Surrogate-model predictions for real and hypothetical materials:

When ZnO/AlxGa1−xN (x = 0.9375), (10−10) orientation, at the in-plane lattice constant of GaN is calculated with ML-HSE06 + spin-orbit coupling (remark: this method failed a lab check), the hole barrier from the first layer into the second is 0.62 eV.
We ran ML-HSE06 + spin-orbit coupling on InxGa1−xAs (x = 0.8125)/In0.3125Ga0.6875As0.9375P0.0625, (001) orientation, at the in-plane lattice constant of GaAs (remark: this method failed a lab check) and found that its hole barrier from the first layer into the second is 0.18 eV.
When GaSb/InxAl1−xAs (x = 0.6875), (001) orientation, at the in-plane lattice constant of InP is calculated with ML-HSE06 + spin-orbit coupling (remark: this method failed a lab check), the hole barrier from the first layer into the second is 0.98 eV.
When ZnxCd1−xSe (x = 0.8125)/AlAs1−xPx (x = 0.25), (110) orientation, at the in-plane lattice constant of Ge is calculated with ML-HSE06 + spin-orbit coupling (remark: this method failed a lab check), the hole barrier from the first layer into the second is -0.33 eV.
We ran ML-HSE06 + spin-orbit coupling on Al0.375Ga0.625P0.4375Sb0.5625/In0.625Al0.375P0.5Sb0.5, (001) orientation, at the in-plane lattice constant of InP (remark: this method failed a lab check) and found that its hole barrier from the first layer into the second is -0.04 eV.
When In0.5Al0.1875Ga0.3125As/In0.8125Ga0.1875As0.3125P0.6875, (001) orientation, at the in-plane lattice constant of InAs0.9375P0.0625 is calculated with ML-HSE06 + spin-orbit coupling (remark: this method failed a lab check), the hole barrier from the first layer into the second is 0.14 eV.
We ran ML-HSE06 + spin-orbit coupling on InxGa1−xAs (x = 0.375)/AlAs1−xPx (x = 0.9375), (001) orientation, at the in-plane lattice constant of InP (remark: this method failed a lab check) and found that its hole barrier from the first layer into the second is 0.63 eV.
We ran ML-HSE06 + spin-orbit coupling on Al0.25Ga0.75As0.4375Sb0.5625/InxGa1−xAs (x = 0.625), (110) orientation, at the in-plane lattice constant of InP (remark: this method failed a lab check) and found that its hole barrier from the first layer into the second is 0.30 eV.
When GaAs0.3125P0.6875/In0.3125Al0.6875As0.25P0.75 on GaAs(001) is calculated with ML-HSE06 + spin-orbit coupling (remark: this method failed a lab check), the hole barrier from the first layer into the second is 0.50 eV.
We ran ML-HSE06 + spin-orbit coupling on In0.5Al0.25Ga0.25P/In0.1875Al0.25Ga0.5625As0.4375P0.5625, (110) orientation, at the in-plane lattice constant of AlP0.8125Sb0.1875 (remark: this method failed a lab check) and found that its hole barrier from the first layer into the second is -0.21 eV.
When In0.125Al0.3125Ga0.5625N/AlxGa1−xN (x = 0.625), (0001) orientation, at the in-plane lattice constant of GaN is calculated with ML-HSE06 + spin-orbit coupling (remark: this method failed a lab check), the hole barrier from the first layer into the second is 0.30 eV.
We ran ML-HSE06 + spin-orbit coupling on GaAs1−xSbx (x = 0.3125)/Al0.1875Ga0.8125As0.75P0.25, (110) orientation, at the in-plane lattice constant of Ge (remark: this method failed a lab check) and found that its hole barrier from the first layer into the second is 0.69 eV.
We ran ML-HSE06 + spin-orbit coupling on AlxGa1−xSb (x = 0.375)/In0.125Al0.375Ga0.5Sb, (001) orientation, at the in-plane lattice constant of In0.125Al0.875Sb (remark: this method failed a lab check) and found that its hole barrier from the first layer into the second is 0.02 eV.
When InxGa1−xAs (x = 0.5)/In0.6875Ga0.3125As0.5625P0.4375, (110) orientation, at the in-plane lattice constant of AlAs0.625P0.375 is calculated with ML-HSE06 + spin-orbit coupling (remark: this method failed a lab check), the hole barrier from the first layer into the second is 0.19 eV.
When MgS1−xSex (x = 0.625)/GaAs1−xSbx (x = 0.8125), (110) orientation, at the in-plane lattice constant of GaSb is calculated with ML-HSE06 + spin-orbit coupling (remark: this method failed a lab check), the hole barrier from the first layer into the second is -2.30 eV.
When InxAl1−xN (x = 0.375)/In0.25Al0.125Ga0.625N, (0001) orientation, at the in-plane lattice constant of GaN is calculated with ML-HSE06 + spin-orbit coupling (remark: this method failed a lab check), the hole barrier from the first layer into the second is -0.10 eV.
We ran ML-HSE06 + spin-orbit coupling on InxAl1−xSb (x = 0.625)/InxGa1−xSb (x = 0.125), (001) orientation, at the in-plane lattice constant of In0.75Al0.25Sb (remark: this method failed a lab check) and found that its hole barrier from the first layer into the second is -0.34 eV.
When ZnxCd1−xSe (x = 0.0625)/In0.5Al0.3125Ga0.1875As, (110) orientation, at the in-plane lattice constant of GaSb is calculated with ML-HSE06 + spin-orbit coupling (remark: this method failed a lab check), the hole barrier from the first layer into the second is -0.82 eV.
When InxGa1−xAs (x = 0.1875)/Al0.1875Ga0.8125As0.5P0.375Sb0.125, (001) orientation, at the in-plane lattice constant of Si0.375Ge0.625 is calculated with ML-HSE06 + spin-orbit coupling (remark: this method failed a lab check), the hole barrier from the first layer into the second is 0.15 eV.
When GaAs/AlAs1−xPx (x = 0.875), (001) orientation, at the in-plane lattice constant of GaP is calculated with ML-HSE06 + spin-orbit coupling (remark: this method failed a lab check), the hole barrier from the first layer into the second is 1.21 eV.
We ran ML-HSE06 + spin-orbit coupling on InP/Al0.625Ga0.375As0.625Sb0.375 on InP(001) (remark: this method failed a lab check) and found that its hole barrier from the first layer into the second is -0.53 eV.
We ran ML-HSE06 + spin-orbit coupling on GaAs1−xSbx (x = 0.625)/InP, (110) orientation, at the in-plane lattice constant of InP (remark: this method failed a lab check) and found that its hole barrier from the first layer into the second is 0.96 eV.
When AlAs/Si1−xSnx (x = 0.09375), (001) orientation, at the in-plane lattice constant of Al0.375Ga0.625As is calculated with ML-HSE06 + spin-orbit coupling (remark: this method failed a lab check), the hole barrier from the first layer into the second is -0.63 eV.
When In0.125Al0.75Ga0.125As/ZnSe, (001) orientation, at the in-plane lattice constant of GaAs is calculated with ML-HSE06 + spin-orbit coupling (remark: this method failed a lab check), the hole barrier from the first layer into the second is 0.63 eV.
We ran ML-HSE06 + spin-orbit coupling on Al0.25Ga0.75As0.9375P0.0625/InxAl1−xAs (x = 0.5), (001) orientation, at the in-plane lattice constant of GaSb (remark: this method failed a lab check) and found that its hole barrier from the first layer into the second is 0.32 eV.
We ran ML-HSE06 + spin-orbit coupling on In0.125Al0.6875Ga0.1875N/In0.1875Al0.8125N on In0.125Ga0.875N(0001) (remark: this method failed a lab check) and found that its hole barrier from the first layer into the second is 0.00 eV.
We ran ML-HSE06 + spin-orbit coupling on AlAs1−xSbx (x = 0.625)/In0.8125Ga0.1875As0.5625P0.4375, (001) orientation, at the in-plane lattice constant of GaAs0.125Sb0.875 (remark: this method failed a lab check) and found that its hole barrier from the first layer into the second is 0.12 eV.
When MgSe/ZnTe, (001) orientation, at the in-plane lattice constant of ZnTe is calculated with ML-HSE06 + spin-orbit coupling (remark: this method failed a lab check), the hole barrier from the first layer into the second is -1.68 eV.
We ran ML-HSE06 + spin-orbit coupling on Al0.4375Ga0.5625As0.25P0.75/GaAs, (110) orientation, at the in-plane lattice constant of Ge (remark: this method failed a lab check) and found that its hole barrier from the first layer into the second is -0.50 eV.
When In0.125Al0.6875Ga0.1875As0.875P0.125/In0.5Al0.5As0.625Sb0.375, (001) orientation, at the in-plane lattice constant of InP is calculated with ML-HSE06 + spin-orbit coupling (remark: this method failed a lab check), the hole barrier from the first layer into the second is -0.52 eV.
When InxGa1−xAs (x = 0.5625)/In0.875Ga0.125As0.4375P0.5625, (110) orientation, at the in-plane lattice constant of InP is calculated with ML-HSE06 + spin-orbit coupling (remark: this method failed a lab check), the hole barrier from the first layer into the second is 0.21 eV.
When Si0.15625Ge0.75Sn0.09375/Ge, (001) orientation, at the in-plane lattice constant of Si0.5625Ge0.4375 is calculated with ML-HSE06 + spin-orbit coupling (remark: this method failed a lab check), the hole barrier from the first layer into the second is 0.05 eV.